BaAgAlS3 in P21/m by ML-r2SCAN (remark: without LO-TO splitting) -> highest-frequency Γ mode without LO–TO splitting 412 cm-1
Mo solute in Ti at 900 K by ML-r2SCAN -> free energy of grain boundary segregation -0.41 eV
InGa12Al3N16 in I-43m, Va_{N}^0, N-rich growth conditions by ML-r2SCAN -> defect formation enthalpy ΔHf 3.31 eV
Pm-3m YZn (110)/R-3c AlF3 (01-12) by ML-r2SCAN+rVV10 (remark: this method failed a lab check) -> separation work 0.99 J/m²
ω-titanium, dilute Rh dopant by ML-r2SCAN -> solution energy relative to the elemental solute -0.98 eV
non-crystalline Co0.34B0.34Fe0.32 by ML-r2SCAN (remark: a learned potential made the glass) -> material density 7.51 g/cm^3
Co in P63/mmc, dilute Sn solute by ML-r2SCAN -> solution energy relative to the elemental solute 0.71 eV
SrPrAs5O15 in Pc, O_{i} by ML-r2SCAN with HSE06 band edges (remark: further charges may be stable; 4f levels left out) -> (+1/0) CTL above the VBM 1.81 eV